Machine-learning estimates for known or invented materials (not simulated directly)

crystal  space group  theory  remark  predicted Eg [eV]
Cl3 K1 Sn1  Cmcm, #63  ML-HSE06  -  3.24
Ba1 Mg2 S3  Immm, #71  ML-HSE06  -  2.96
C14H14CuY2O6  P-1  ML-HSE06  -  3.60
Cu2 Ge1 S2 Se2 Zn1  Pmn2₁, #31  an ML model of an optimally tuned hybrid with spin-orbit coupling  -  1.55
K1 Te2 Tm1  R-3m, #166  ML-HSE06  4f levels left out  1.97
C10H24CdF2N4S2  P-1  ML-HSE06  -  5.12
Cs2 Cu3 F8  C2/m, #12  ML-HSE06  -  4.51
CaAg2GeTe4  I-42m  ML-HSE06  -  1.13
Cl1 H17 Hf12 S4  P-1, #2  ML-HSE06  -  0.00
ordered Ba₀.₈Sr₀.₂Cl₂  I4/m, #87  ML-HSE06  -  6.65
TeH₁₂C₈O₆  P-1, #2  ML-HSE06  -  4.39
Fe1 O6 Sb1 V1  P4₂nm, #102  ML-HSE06  -  2.67
Ir1 Os1 S2 Sb1 Te1  P2₁, #4  ML-HSE06  -  1.31
Sr4ScZnPd8Se6  I4/m  ML-HSE06  -  0.00
Sr5PdO(PO4)3  P63/m  ML-HSE06  -  2.15
Hg3 Mg8 Mo1 S12  P1, #1  ML-HSE06+D3  -  1.14
Bi2 Cr1 Ni1 O6  P2₁/c, #14  ML-HSE06  -  0.62
Li30FeCoC38N2O6  P-1  ML-HSE06  -  1.23
Cr1 O3 Sr1  R-3c, #167  ML-HSE06  -  1.19
BaPb3O4  Pm-3n  ML-HSE06 with spin-orbit coupling  -  1.88
Ga1 O4 Tc1  I4₁md, #109  ML-HSE06  -  0.64
Al1 Cu1 Ge1 S4  I-4, #82  ML-DD-r²SCANH with spin-orbit coupling  -  3.28
B4 Li2 O7  P-1, #2  ML-HSE06  -  7.77
Ba2 Be2 O6 Zr1  C2/m, #12  ML-HSE06  -  5.32